Estimated by a model fitted to DFT

| crystal | space group | case | method | result |
|---|---|---|---|---|
| 4H-SiC | P6_3mc | P_Si–Sb_C pair | ML-estimated DFT-HSE06 | complex binding energy (energy cost of separating the pair) for P_Si⁺ + Sb_C⁺ → (P_Si-Sb_C)²⁺ -0.27 eV |
| α-Al2O3 | - | Mn_Al–Ni_Al pair | ML-estimated DFT-HSE06 | complex binding energy (energy cost of separating the pair) for Mn_Al²⁺ + Ni_Al⁺ → (Mn_Al-Ni_Al)³⁺ -0.78 eV |
| m-HfO2 | - | Va_Hf–Va_Hf pair | estimated DFT-HSE06 | complex binding energy (energy cost of separating the pair) for neutral pair from neutral constituents 1.13 eV |